{"compound": "C13H12FNO4", "space_group": "No. 2", "system": "neutral O-site vacancy, O-rich growth conditions", "method": "ML-r2SCAN+rVV10", "formation energy [eV]": 2.1}
{"compound": "amorphous (SnO2)0.599(In2O3)0.198(MgO)0.204", "method": "ML-r2SCAN+rVV10", "remark": "a learned potential made the glass", "density [g/cm³]": 6.3}
{"compound": "interface of AlP0.6875Sb0.3125 with GaAs0.875Sb0.125, strained to GaAs (001)", "method": "ML-HSE06 + spin-orbit coupling", "remark": "this method failed a lab check", "electron barrier from the first layer into the second [eV]": 0.1}
{"compound": "amorphous (SiO2)0.907(Al2O3)0.071(B2O3)0.022", "method": "ML-r2SCAN+rVV10", "remark": "a learned potential made the glass", "density [g/cm³]": 2.2}
{"compound": "Mo4CuAlO2", "space_group": "P-6m2", "system": "(0001) surface", "method": "ML-r²SCAN", "surface energy [J/m2]": 1.0}
{"compound": "LaCu5Se4", "space_group": "No. 10", "method": "ML-r²SCAN", "bulk modulus [GPa]": 68}
{"compound": "Ni2SiO4", "space_group": "No. 62", "method": "ML-r2SCAN+U and HSE06", "static dielectric constant": 7}
{"compound": "amorphous (La2O3)0.304(ZrO2)0.519(Nb2O5)0.178", "method": "ML-r2SCAN+rVV10", "remark": "a learned potential made the glass", "Young's modulus [GPa]": 96}
{"compound": "CaGa2Se2S2", "space_group": "No. 66", "system": "calculated at 300 K", "method": "ML-r²SCAN", "isotopically pure lattice thermal conductivity [W/(m K)]": 1.9}
{"compound": "Rb3Np3Sc2O15", "space_group": "No. 14", "method": "ML-r²SCAN", "estimated band gap [eV]": 1.0}
{"compound": "Ti3Zr on amorphous Al2O3", "method": "ML-r²SCAN", "remark": "a learned potential made the glass", "unrelaxed work of separation [J/m²]": 4.0}
{"compound": "YRh2P2", "space_group": "No. 129", "method": "ML-r²SCAN", "estimated band gap [eV]": 0.0}